Estimated by a model fitted to DFT

| formula | method | ideal work of separation [J m⁻²] |
|---|---|---|
| cubic PrCd(111) deposited on orthorhombic BaPd(010) | estimated r2SCAN+rVV10 | 1.25 |